Estimates, from a fitted model

For each compound: ML-estimated refractive index; ML-estimated enthalpy of formation from the elements [eV/atom]; ML-estimated bulk modulus B [GPa]
K3ScCl6 | 1.59 -2.35 17.6
K4Cu2W3Br2O18 | 1.84 -1.58 39.2
PdS2F16 | 1.44 -1.74 11.5
La2Sn2O5Se2 | 2.38 -2.50 98
BaMgS2 (Pnma) | 2.16 -2.05 50
CuH14SO11 | 1.50 -1.08 25.2
SiPb2Cl2O3 (P4/mbm, no. 127) | 2.04 -1.91 37.3
Na2Ge3O7 (Pbcm, no. 57) | 1.70 -2.06 92
SrMg2Si2O7 | 1.61 -3.29 95
Cs3Mn2F7 | 1.51 -3.02 42.9
RbCs3Sn2Br8 | 2.03 -1.54 12.6
Pb0.621Cd0.3Ca0.0063Ba0.0727F2 | 1.72 -2.49 59
KSbSO6 | 1.62 -1.76 44.2
Fe5HO8 | 2.47 -1.62 183
Al2Zn3Ge3O12 (Ia-3d, no. 230) | 1.85 -2.35 171
Ir0.2Sn0.8F2 | 1.80 -2.27 28.1